compound, space group, theory, bulk modulus B [GPa]
Ti2FeAuS3, "P2/m, no. 10", ML-r²SCAN, 82